# Learned estimates of DFT results for real and hypothetical materials

| Crystal | Symmetry | Functional | Transverse acoustic velocity [km s⁻¹] |
|---|---|---|---|
| PdSnGe | P4/nmm | ML-r2SCAN | 1.57 |
| Au2Sb3 | R-3c | ML-r2SCAN+rVV10 | 1.34 |
| Pd2Pt5Ga | I4/mmm | ML-r2SCAN | 1.89 |
| Y5Cu10Ir4Pd6 | I4/mmm | ML-r2SCAN | 2.21 |
| Zr8InB14Pb | P4/mmm | ML-r2SCAN | 4.07 |
| In5Ge | No. 65 | ML-r2SCAN | 0.960 |
| Cl2Co2Si | No. 164 | ML-r2SCAN | 2.13 |
| AlRhIr6 | No. 187 | ML-r2SCAN | 2.81 |
| LaPtSbS6 | No. 2 | ML-r2SCAN | 2.03 |
| CaAgGe | No. 44 | ML-r2SCAN | 2.57 |
| Sc3MgAu4 | No. 123 | ML-r2SCAN | 1.91 |
| LaNiTa | No. 109 | ML-r2SCAN | 1.69 |
| LaY5Se6 | No. 12 | ML-r2SCAN+rVV10 | 2.44 |
| PdRh6Ir | No. 123 | ML-r2SCAN | 3.32 |
| C12H10BrNS | No. 2 | ML-r2SCAN+rVV10 | 1.67 |
| CaOSn2 | No. 63 | ML-r2SCAN | 1.86 |
| TaIr4Ge | Cm | ML-r2SCAN | 2.55 |
| Co2MgCrO6 | P21/c | ML-r2SCAN+U | 4.50 |
| La3Tc2O9 | No. 2 | ML-r2SCAN | 3.05 |
| Zr6V2P | No. 206 | ML-r2SCAN | 2.53 |
| Ba2NbF6 | No. 164 | ML-r2SCAN | 2.31 |
| Ti4ZnIr3 | I4/mmm | ML-r2SCAN | 2.27 |
| V8Cr2Au | No. 12 | ML-r2SCAN | 2.81 |
| Sc5Ag4In | P4/mmm | ML-r2SCAN | 2.34 |